Within ML-r2SCAN with hybrid band edges, amorphous Sc1O0.91N0.39 on AlGaAs2 (remark: a learned potential made the glass; this method failed a lab check) is found to have a conduction band discontinuity ΔEc (positive if higher in Sc₁O₀.₉₁N₀.₃₉) of 0.77 eV.
Within ML-r2SCAN with hybrid band edges, the a-Be₀.₈Si₀.₂O₁.₂/4H-SiC interface (remark: a learned potential made the glass; this method failed a lab check) is found to have a conduction band discontinuity ΔEc (positive if higher in Be₀.₈Si₀.₂O₁.₂) of 2.21 eV.
the a-Pb₀.₆Sn₀.₄O₂/GaN interface was studied in ML-r2SCAN with hybrid band edges (remark: a learned potential made the glass; this method failed a lab check), where its conduction band discontinuity ΔEc (positive if higher in Pb₀.₆Sn₀.₄O₂) equals -0.31 eV.
the a-Tb₀.₅Ta₀.₅O₁.₄₅N₀.₃₆/GaN interface was studied in ML-r2SCAN with hybrid band edges (remark: a learned potential made the glass; this method failed a lab check; 4f levels left out), where its conduction band discontinuity ΔEc (positive if higher in Tb₀.₅Ta₀.₅O₁.₄₅N₀.₃₆) equals 1.15 eV.
the a-Al₀.₇Ga₀.₃O₁.₂₉N₀.₁₄/SiGe interface was studied in ML-r2SCAN with hybrid band edges (remark: a learned potential made the glass; this method failed a lab check), where its conduction band discontinuity ΔEc (positive if higher in Al₀.₇Ga₀.₃O₁.₂₉N₀.₁₄) equals 1.03 eV.
the a-La₀.₈Sc₀.₂Te₁.₀₉N₀.₂₇/4H-SiC interface was studied in ML-r2SCAN with hybrid band edges (remark: a learned potential made the glass; this method failed a lab check), where its conduction band discontinuity ΔEc (positive if higher in La₀.₈Sc₀.₂Te₁.₀₉N₀.₂₇) equals 0.05 eV.
the a-ScO₀.₉₁N₀.₃₉/1L WS₂ interface was studied in ML-r2SCAN with hybrid band edges (remark: a learned potential made the glass; this method failed a lab check), where its conduction band discontinuity ΔEc (positive if higher in Sc₁O₀.₉₁N₀.₃₉) equals 2.02 eV.
the a-Hf₀.₇Lu₀.₃O₁.₈₅/GaN interface was studied in ML-r2SCAN with hybrid band edges (remark: a learned potential made the glass; this method failed a lab check), where its conduction band discontinuity ΔEc (positive if higher in Hf₀.₇Lu₀.₃O₁.₈₅) equals 1.81 eV.
the a-Zr₀.₉Sc₀.₁O₁.₉₅/4H-SiC interface was studied in ML-r2SCAN with hybrid band edges (remark: a learned potential made the glass; this method failed a lab check), where its conduction band discontinuity ΔEc (positive if higher in Zr₀.₉Sc₀.₁O₁.₉₅) equals 0.32 eV.
amorphous B0.9Sm0.1O1.5 on monolayer WS2 was studied in ML-r2SCAN with hybrid band edges (remark: a learned potential made the glass; this method failed a lab check; 4f levels left out), where its conduction band discontinuity ΔEc (positive if higher in B₀.₉Sm₀.₁O₁.₅) equals 2.98 eV.
Within ML-r2SCAN with hybrid band edges, the a-Al₀.₆La₀.₄O₁.₅/GaSb interface (remark: a learned potential made the glass; this method failed a lab check) is found to have a conduction band discontinuity ΔEc (positive if higher in Al₀.₆La₀.₄O₁.₅) of 2.48 eV.
the a-Ti₀.₆Sr₀.₄O₁.₆/Si interface was studied in ML-r2SCAN with hybrid band edges (remark: a learned potential made the glass; this method failed a lab check), where its conduction band discontinuity ΔEc (positive if higher in Ti₀.₆Sr₀.₄O₁.₆) equals 0.90 eV.
amorphous Ge2Ta2O7 on SiGe was studied in ML-r2SCAN with hybrid band edges (remark: a learned potential made the glass; this method failed a lab check), where its conduction band discontinuity ΔEc (positive if higher in Ge₂Ta₂O₇) equals 1.21 eV.
Within ML-r2SCAN with hybrid band edges, the a-Sc₂Zr₂O₇/1L MoS₂ interface (remark: a learned potential made the glass; this method failed a lab check) is found to have a conduction band discontinuity ΔEc (positive if higher in Sc₂Zr₂O₇) of 2.32 eV.
the a-In₂Sn₂O₇/1L MoS₂ interface was studied in ML-r2SCAN with hybrid band edges (remark: a learned potential made the glass; this method failed a lab check), where its conduction band discontinuity ΔEc (positive if higher in In₂Sn₂O₇) equals -1.15 eV.